Machine-learning estimates, not calculations

Compound & Functional & Remark & Interfacial work of separation [J/m2] \\
\hline
rhombohedral LaAlO₃(10-14) with a Ta₆S(10-1) overlayer & ML-estimated r²SCAN+rVV10 & this method failed a lab check: work of separation & 1.97 \\
Cu(111) with a LaMg₂(110) overlayer & ML-estimated r²SCAN+rVV10 & - & 2.44 \\
Sc(0001) on BeAl2O4(100) (olivine structure) & ML-estimated r²SCAN+rVV10 & this method failed a lab check: a work of adhesion's change between two substrates & 2.63 \\
Ba₃MgNb₂O₉(10-12) with a Na(100) overlayer & ML-estimated r²SCAN+rVV10 & this method failed a lab check: work of separation & 0.66 \\
LaN(100) with a c-BN(110) overlayer & ML-estimated r²SCAN+rVV10 & - & 1.61 \\
CaTe(100) with a Ti₃AlN(100) overlayer & ML-estimated r²SCAN+rVV10 & this method failed a lab check: work of separation & 0.8 \\
PbTe(111) with a MoGe₂(001) overlayer & ML-estimated r²SCAN+rVV10 & this method failed a lab check: work of separation & 1.08 \\
AgMg(110)/BaF₂(111) (fluorite type) & ML-estimated r²SCAN+rVV10 & this method failed a lab check: a work of adhesion's change between two substrates & 0.49 \\
Pm-3m HoMg(100) on P4/nmm NdOBr(001) & ML-estimated r²SCAN+rVV10 & this method failed a lab check: work of separation & 0.63 \\
Mg₄Nb₂O₉(0001) with a LiGa(111) overlayer & ML-estimated r²SCAN+rVV10 & this method failed a lab check: work of separation & 1.42 \\
Si(110) with a Ca₃WO₆(010) overlayer & ML-estimated r²SCAN+rVV10 & - & 1.89 \\
ScNi₂(111) with a W₅Si₃(110) overlayer & ML-estimated r²SCAN+rVV10 & - & 4.59 \\